Estimates, from a fitted model

Columns: ML-estimated bandgap [eV]; ML-estimated highest optical phonon frequency [meV]
As0.2P0.8 = 0.28 58.6
In1.95Mo0.05O3 = 3.2 81.9
Cu0.1588Na0.4763Ga0.62Ge0.375S2 = 2.8 56.0
KYbZnS3 = 2.5 43.0
Cd0.43Mg0.57Se = 2.9 37.2
Al0.52Ga0.48As = 2.0 45.8
LiCuSe4 = 1.0 40.0
N0.97S0.03 = 5.4 306
Cs2ZrGe2O7 = 5.2 109
Cs3AgSb4Se8 = 1.3 27.0
Pd0.6Na0.4F2 = 2.3 68.0
LiAl0.35Co0.65O2 = 2.5 80.3
AlGa2P3O12 = 7.1 150
BiFe0.7Ni0.3O3 = 2.2 83.1
Na2AlInS4 = 3.4 56.0
Fe0.1Sc0.9NbO4 = 3.5 105
RbH3Ir2Se3 = 1.4 215
Ag6Ge2S7 = 2.0 50.5
Ba2LaInO5 = 3.8 77.7
KSmSe2 = 3.0 21.9
K2NaLuBr6 = 5.5 26.2
Hg0.4Ca0.3Ba0.03Sr0.27MoO4 = 3.6 112
KSm(PS3)2 = 2.8 71.3
Rb0.95K0.05CoCl3 = 3.4 37.3